These notes report only estimates from a machine-learned model of what the named methods would give, not calculations or measurements. Some random noise has been added.

Applied to a Mn interstitial paired with a Ni interstitial in ferroelectric orthorhombic HfO$_{2}$, estimated HSE06 hybrid DFT gives the pairing energy (positive if bound) for neutral pair from neutral constituents as 0.5 eV.
System: the niobium-indium pair (Nb_{N}–In_{N}) in sinoite (disilicon dinitride oxide); functional: estimated HSE06 hybrid DFT; complex binding energy (neutral pair from neutral constituents, positive if bound): about 0.43 eV.
The binding energy (positive if they attract) (between neutral defects) for the Co–Au complex (Co(Zn)–Au(i)) in zinc-blende ZnS (F-43m), according to estimated HSE06 hybrid DFT, is about 2.27 eV.
Using estimated HSE06 hybrid DFT, we find that the pairwise binding energy for the 1NN complex of F on the S sublattice with an adsorbed Na atom in MoS2 monolayer (remark: all defects neutral) is about 1.2 eV.
What does estimated HSE06 hybrid DFT give for the pairing energy for neutral defects (energy released on pairing) of a defect pair of a carbon-site vacancy and gold in an interstitial position in 4H-SiC? 7.4 eV.
Estimated HSE06 hybrid DFT | a native Sc interstitial complexed with Li at the Sc position (Sc_i–Li_Sc) in cubic Sc2O3 (Ia-3, #206) | pairing energy (neutral defects, positive means attraction) | about 7.3 eV
The entry for the Bi_O–Se_O pair in ordered Hf0.5Zr0.5O2 (Pc, #7, compositionally ordered alloy) records the estimated HSE06 hybrid DFT pairing energy for neutral defects (positive = bound) as 1.48 eV.
